To the reader: each result here is what a machine-learned model estimates the named functional would give, not a calculation or measurement. Some random noise has been added.

Question: For a pair of adjacent defects in ZrSiO4 (I41/amd) comprising Se at a site normally held by O and Cu at a site normally held by Zr, what is the binding energy (separated minus paired, all defects neutral) in ML-estimated HSE06? Answer: 2.6 eV.
With ML-estimated r2SCAN, the solute segregation energy (energy with the dopant at its preferred interface site less that with it in the semiconductor) for an extra O atom between lattice sites at the plane of contact between TiGe2 and Si(111) (remark: an idealized interface) is about -0.68 eV.
If you need the defect-pair binding energy (all species neutral, positive for attraction) for a pair of adjacent defects in zircon, ZrSiO4 comprising one vanadium atom in place of a host Si atom and the Zr monovacancy, ML-estimated HSE06 gives about 4.80 eV.
The ML-estimated r2SCAN interface segregation energy (lowest-energy interface site minus semiconductor bulk site) for substitutional Ga at the Ge(110) face beneath a layer of IrGe (remark: an idealized interface) is -0.58 eV.
Within the ML-estimated HSE06 approximation, the defect-defect binding energy for a single S atom replacing Si and the N interstitial on neighbouring sites in SiGe (remark: all defects neutral) takes the value about 1.52 eV.
ML-estimated HSE06 puts the pair stabilization energy (energy saved by combining two neutral defects into a neutral complex) for the 1NN complex of O substituting for Se with interstitial Ru in ZnSe (F-43m) at about 1.1 eV.
For the nearest-neighbour pair of Zn at an interstitial site and O at an interstitial site in SiGe (F-43m), ML-estimated HSE06 gives the pair stabilization energy (energy saved by combining two neutral defects into a neutral complex) as 0.8 eV.
[ML-estimated HSE06] The defect binding energy (pair and separate parts all uncharged, positive means bound) for Sc at a site normally held by Ge in the first coordination shell of Zn substituting for Si in SiGe is 1.19 eV.
The ML-estimated HSE06 result for the neutral binding energy (referenced to the two isolated neutral defects, positive if pairing is favoured) of germanium with one Mg atom in place of a host Ge atom sitting right next to the In-on-Ge substitution is about 0.6 eV.
Note on an overlayer of Mo(110) on rock salt-type NbC(001) with B at a dose of 6.0e14 cm^-2 at the buried interface (remark: this method has passed no lab check, and failed one on pairs that react): relaxed work of separation with ML-estimated r2SCAN+rVV10 is 3.6 J/m2.
Note that the ML-estimated r2SCAN dopant segregation energy (positive if the dopant prefers the semiconductor interior to every interface site) for Ga on a host lattice site at the interface of Si(111) with an overlayer of Pb (fcc) (remark: an idealized interface) is -0.72 eV.
The ML-estimated r2SCAN+rVV10 functional places the work of separation for the CuAu(101)/WO2(100) (tugarinovite structure) boundary decorated with 0.85 ML of H (remark: this method has passed no lab check, and failed one on pairs that react) at 1.0 J/m2.
The ML-estimated r2SCAN number for the segregation energy (minimum dopant energy over interface sites minus its energy within the semiconductor) of an interface between NiSi and Ge(110) containing substitutional S on the Ge site (remark: an idealized interface) is -2.2 eV.
Note on Ga substituting for Ge located at the Ge(111)/PtGa2 boundary (remark: an idealized interface): dopant segregation energy (best interface site relative to the semiconductor interior, negative if the interface is preferred) with ML-estimated r2SCAN is about -0.20 eV.
The ML-estimated r2SCAN+rVV10 number for the relaxed separation work of Cd(0001) on B-ended aluminium diboride-type ZrB2(0001) with 3.8 atoms/nm² of N where the two meet (remark: this method has passed no lab check, and failed one on pairs that react) is 1.3 J/m².
The ML-estimated HSE06 number for the pair binding strength (energy by which the neutral pair lies below its separate neutral constituents) of one Zn atom in an interstitial position adjacent to interstitial Au in SiGe, ordered as zinc blende (the real alloy is random) is 1.46 eV.
We consider the TiN(001)-on-rhombohedral perovskite-type LaAlO3(11-20) interface carrying 3.7e14 atoms/cm² of Cl (remark: not checked against measurements), for which the ML-estimated r2SCAN work of separation is about 0.68 J/m².
The ML-estimated HSE06 stepwise interstitial binding energy for Ge (Fd-3m) containing an interstitial H atom attached to a monovacancy with one P substituted in its first shell (remark: all defects neutral) is 2.1 eV.
